1. Ba₉Rh₄ (space group I4/m, tetragonal): ML-DFT-r2SCAN magnetic moment 0.00 μB/atom
2. LaAl2Ga6Ag4Au (space group R3): ML-DFT-r2SCAN Im ε_inter at ħω = 2 eV 29
3. F-43m AlP(110) on P-4m2 Si3Ge(112) [diamond structure (110)]: ML-r²SCAN+rVV10 with HSE06 band edges conduction band offset Ec(AlP) − Ec(Si₃Ge) 0.2 eV
4. MgZn4O5 (space group R3m), interstitial O, in the growth that favours it most: ML-r²SCAN+rVV10 with HSE06 band edges (remark: further charges may be stable) formation energy in the +2 charge state with the Fermi level at the valence band maximum 2.7 eV
5. Sr₅Rh₄Pd (space group P4/mmm, tetragonal): ML-DFT-r2SCAN reflectance at 650 nm 61 %
6. ZrSiO₄(101) covered by V(110): ML-r²SCAN+rVV10 interfacial spacing d 1.8 Å
7. Y₃FeGaO₇ (space group P6₃, hexagonal): ML-DFT-r2SCAN largest spin magnetic moment in an atom-centered sphere 3.4 μ_B
8. Ca₃Ge₇Si₅ (space group P31m, trigonal): ML-DFT-r2SCAN modulus of elasticity in tension 111 GPa